We used a machine-learned model to estimate what the named method would give for every value below; these are not calculations or measurements. Some random noise has been added.

In this work, the segregation energy (minimum dopant energy over interface sites minus its energy within the semiconductor) for one Ta atom in an interstitial position at the HfAl3/Ge(110) interface (remark: an idealized interface) at the ML-DFT-r2SCAN level is -2.3 eV.
Note that the ML-DFT-r2SCAN segregation energy (minimum dopant energy over interface sites minus its energy within the semiconductor) for Sn on a host lattice site located at the Si(100)/Ca boundary (remark: an idealized interface) is -1.43 eV.
Note on an interstitial Zn atom at the interface between ScNi2Ga and Si(100) (remark: an idealized interface): dopant segregation energy with ML-DFT-r2SCAN is about -2.0 eV.
For interstitial Na sitting between the Sb film and the SiGe(100) surface (remark: an idealized interface), the ML-DFT-r2SCAN minimum segregation energy (interface minus semiconductor interior, at the most favourable site) is -2.74 eV.
For In occupying one Si site at the junction of Pb and Si(111) (remark: an idealized interface), we find the ML-DFT-r2SCAN dopant segregation energy (positive if the dopant prefers the semiconductor interior to every interface site) to be -1.05 eV.
The energy of segregation (dopant at the optimal interface site minus dopant in the semiconductor) for an extra Ni atom between lattice sites at the junction of La2O3 and Ge(100) (remark: an idealized interface; a learned potential made the glass), according to ML-DFT-r2SCAN, is about -0.6 eV.
In this work, the interface segregation energy (referenced to the dopant inside the semiconductor, negative if the best interface site attracts it) for Bi at a site normally held by Si located at the Si(110)/RuO2 boundary (remark: an idealized interface) at the ML-DFT-r2SCAN level is -0.6 eV.
For a system consisting of Ga at a site normally held by Si at the plane of contact between NiAl (CsCl type) and Si(110) (remark: an idealized interface), the ML-DFT-r2SCAN best-site segregation energy is -1.2 eV.
ML-DFT-r2SCAN segregation energy (energy change on moving the dopant from inside the semiconductor to its most stable interface site) for the Be-on-Si substitution placed at the WGe2 (MoSi2 type)-on-Si(100) interface (remark: an idealized interface): -1.4 eV.
Question: For the Sb-on-Si substitution in the interfacial region of Au3Cu (relaxed from COD 1510492)/Si(100) (remark: an idealized interface), what is the interface segregation energy (lowest-energy interface site minus semiconductor bulk site) in ML-DFT-r2SCAN? Answer: about -0.7 eV.
The ML-DFT-r2SCAN number for the interface segregation energy (referenced to the dopant inside the semiconductor, negative if the best interface site attracts it) of substitutional Ga on the Si site at the boundary between Si(100) and a film of Ho2Si2O7 (remark: an idealized interface; a learned potential made the glass) is 0.1 eV.
What does ML-DFT-r2SCAN give for the dopant segregation energy (positive if the dopant prefers the semiconductor interior to every interface site) of the O interstitial placed at the Ir2Si (Co2Si type)-on-SiGe(100) interface (remark: an idealized interface)? -0.9 eV.
The ML-DFT-r2SCAN result for the segregation energy (negative when the best interface site is more stable than a site inside the semiconductor) of an interstitial B atom at the plane of contact between Al2Si2O7 and Ge(100) (remark: an idealized interface; a learned potential made the glass) is about -4.96 eV.
Property: dopant segregation energy; system: a single Sn atom replacing Si placed at the Dy0.9Si0.1O1.55-on-SiGe(100) interface (remark: an idealized interface; a learned potential made the glass); ML-DFT-r2SCAN value: 0.19 eV.
For In on a host lattice site in the interfacial region of TaPt3 (relaxed from COD 1523695)/Si(110) (remark: an idealized interface), the dopant segregation energy (positive if the dopant prefers the semiconductor interior to every interface site) expected from ML-DFT-r2SCAN is -1.7 eV.
Result for the Hf2Ga3/Si(110) heterointerface hosting the Sb_Si substitutional defect (remark: an idealized interface), ML-DFT-r2SCAN level, segregation energy (final minus initial energy as the dopant leaves the semiconductor interior for the best interface site): -0.96 eV.
For an interstitial Cr atom at the buried interface of La2O3-covered Si(100) (remark: an idealized interface; a learned potential made the glass), ML-DFT-r2SCAN gives the bulk-to-interface transfer energy (dopant energy at the best interface site minus that in the semiconductor) as 0.0 eV.
Density functional theory with ML-DFT-r2SCAN puts the segregation energy per dopant atom for one C atom in an interstitial position where Y5Ge3 meets Si(111) (remark: an idealized interface) at -3.6 eV.
